Machine-learning estimates, not calculations

When a complex of the La_Ga substitutional defect and Ca at a site normally held by Ga at nearest-neighbour separation in wurtzite GaN (space group P63mc) is calculated with surrogate HSE06, the binding energy (positive if they attract) (Ca_Ga(0) + La_Ga(0) → Ca_Ga–La_Ga(0)) is 0.22 eV.